These calculated values have been blurred a little, so none is exact.

Within the approximate r2SCAN+rVV10 with HSE06 band edges approximation, the CBO (top layer relative to the bottom layer) for a vertical PtSeTe/ZrSSe heterostructure of monolayers (remark: unreliable, as it has next to no gap) takes the value 0.72 eV.
The approximate r2SCAN+rVV10 with HSE06 band edges functional places the CBO (top layer relative to the bottom layer) for a vertical Mo₀.₇₅W₀.₂₅Se₂/MoSeTe heterostructure of monolayers at about -0.4 eV.
Note on MoTeSe on HfS2: CBO (top layer relative to the bottom layer) with approximate r2SCAN+rVV10 with HSE06 band edges is -0.01 eV.
The table lists the approximate r2SCAN+rVV10 with HSE06 band edges CBO (top layer relative to the bottom layer) for a vertical Sb₂Te₂Se/SiH heterostructure of monolayers as -1.48 eV.
Property: CBO (top layer relative to the bottom layer); system: a vertical WTe₂/WSeS heterostructure of monolayers; approximate r2SCAN+rVV10 with HSE06 band edges value: about 0.3 eV.
What does approximate r2SCAN+rVV10 with HSE06 band edges give for the CBO (top layer relative to the bottom layer) of a vertical ZrNBr/WSi₂N₄ heterostructure of monolayers? -1.72 eV.
Applied to Mo0.25W0.75Te2 on HfSSe (remark: unreliable, as it has next to no gap), approximate r2SCAN+rVV10 with HSE06 band edges gives the CBO (top layer relative to the bottom layer) as 1.1 eV.
